* ZnTe/In$_{0.625}$Al$_{0.375}$As$_{0.6875}$Sb$_{0.3125}$ heterostructure, pseudomorphic on GaSb(001): ML-HSE06+SOC (remark: this method failed a lab check) VBM of ZnTe relative to In$_{0.625}$Al$_{0.375}$As$_{0.6875}$Sb$_{0.3125}$ -0.2 eV
* Dy$_2$CuLa$_8$O$_{16}$ [P2$_1$/c, no. 14], neutral copper-site vacancy, Cu-rich limit: ML-r2SCAN ΔE$_f$ 2.2 eV
* ZrOSe [P4/nmm, no. 129]: ML-r2SCAN electronic part of the relative permittivity at the r²SCAN level 10
* Sr2WO5 [P4mm]: ML-r2SCAN ε(0) 13
* Ag$_2$Sc$_3$AsTe$_4$ [R-3m, no. 166]: ML-r2SCAN predicted VBM–CBM gap 0.0 eV
* CeO$_2$(110)/Bi(0001) interface: ML-r2SCAN+rVV10 with HSE06 band edges electron barrier height 1.3 eV
* Ag$_3$NbTe$_4$ [P-43m, no. 215], interstitial silver: ML-DD-RSH-CAM (remark: further charges may be stable) (+1/0) thermodynamic transition level above the valence band edge 1.3 eV
* In$_{0.75}$Al$_{0.25}$P$_{0.9375}$Sb$_{0.0625}$/In$_{0.125}$Al$_{0.875}$As$_{0.125}$P$_{0.875}$ heterostructure, pseudomorphic on In$_{0.375}$Ga$_{0.625}$As(001): ML-HSE06+SOC (remark: this method failed a lab check) CBM of In$_{0.125}$Al$_{0.875}$As$_{0.125}$P$_{0.875}$ relative to In$_{0.75}$Al$_{0.25}$P$_{0.9375}$Sb$_{0.0625}$ -0.2 eV
* Co with Zn in solid solution (700 K): ML-r2SCAN GB segregation free energy -0.2 eV
* SrMg$_3$SiN$_4$ [I4$_1$/a, no. 88], oxygen incorporated on the nitrogen sublattice, defect formation energy minimized over growth conditions: ML-r2SCAN with HSE06 band edges (remark: further charges may be stable) formation energy with the Fermi level at midgap 0.2 eV
* Au$_3$Pt/a-HfSiO$_4$, interfacial oxygen 4.5 nm⁻²: ML-r2SCAN (remark: a learned potential made the glass; this method failed a lab check) EWF 6.4 eV
* CaHfO [P4/nmm, no. 129]: ML-r2SCAN bulk modulus B 94 GPa